Rough figures, taken from calculations and perturbed at random

At the approximate hybrid DFT (HSE06) level, a C–H defect pair (C_O–Hᵢ) in β-Ga₂O₃ (space group C2/m, No. 12) shows a complex binding energy ((C_O-Hᵢ)⁻ formed from C_O²⁻ + Hᵢ⁺, positive = bound) of 2.77 eV. According to approximate hybrid DFT (HSE06), Sc on Hf's site next to Sc on Hf's site in monoclinic HfO2 (space group P21/c) has a complex binding energy (neutral pair from neutral constituents, positive = bound) of 0.84 eV. According to approximate hybrid DFT (HSE06), a Ti–Y defect pair (Ti_Hf–Y_Hf) in HfZrO₄ (space group Pc, No. 7) (ordered alloy phase) has a (0/-) thermodynamic transition level above the valence band edge of 0.77 eV. At the approximate hybrid DFT (HSE06) level, a S–C defect pair (S_C–Cᵢ) in 4H-SiC (space group P6₃mc, No. 186) (remark: S_C–C_i(0) has rearranged away from the named sites; S_C–C_i(-1) has rearranged away from the named sites) shows a (0/-) thermodynamic transition level above the valence band edge of 3.13 eV. According to approximate hybrid DFT (HSE06), a Sr–Zr defect pair (Sr_La–Zr_La) in hexagonal La₂O₃ (remark: the host may rearrange around Sr_La–Zr_La(+1)) has a complex binding energy ((Sr_La-Zr_La)⁺ formed from Sr_La⁰ + Zr_La⁺, positive = bound) of 0.66 eV. According to approximate hybrid DFT (HSE06), an O–F defect pair (O_N–Fᵢ) in wurtzite GaN (space group P6₃mc, No. 186) (remark: F_i can rearrange into a lower defect) has a complex binding energy (Fermi level in the middle of the gap, positive = bound) of 1.2 eV. At the approximate hybrid DFT (HSE06) level, Sb on Si's site next to interstitial Ni in diamond cubic Si (space group Fd-3m) shows a complex binding energy ((Sb_Si-Niᵢ)⁺ formed from Sb_Si⁺ + Niᵢ⁰, positive = bound) of 0.12 eV. At the approximate hybrid DFT (HSE06) level, a Nb–H defect pair (Nb_Zr–Hᵢ) in monoclinic ZrO₂ shows a complex binding energy (Fermi level at the conduction band minimum, positive = bound) of 0.01 eV.